Crystal & Symmetry & System & Functional & Remark & Result \\
\hline
PdPr2SrO5(201) surface & P4/mbm & - & ML-r²SCAN & - & surface energy σ 1.30 J m-2 \\
Ba2Ga2Ge2Au4S11 & P21 & - & ML-r2SCAN+rVV10 & - & E_form -0.84 eV atom⁻¹ \\
amorphous As33Si8Te59 & - & - & ML-r2SCAN+rVV10 & a learned potential made the glass & ΔE_form 0.09 eV atom⁻¹ \\
Cd4OS3 & Pmn2_1 & F_{O} & ML-DD-RSH-CAM & further charges may be stable & ε(0/+) − Ev 2.31 eV \\
Mg26NaSe26At & F-43m & - & ML-HSEsol & - & estimated band gap 3.14 eV \\
WCu3 & P-3 & Cu and W on each other's sites, charge: 0 & ML-r²SCAN & - & formation energy of a close antisite pair 1.20 eV \\
a-SiO2/a-HfO2 heterostructure with a ternary oxide interlayer of 50 cation% Gd and 50 cation% Ti & - & - & ML-r²SCAN & a learned potential made the glass; this method failed a lab check; the HfO2 is largely crystalline & threshold-voltage change (ΔVTH) -0.221 V \\
InBaAsO & Pmc2_1 & Ta_{In} & ML-HSE & further charges may be stable & ε(0/+) − Ev 1.29 eV \\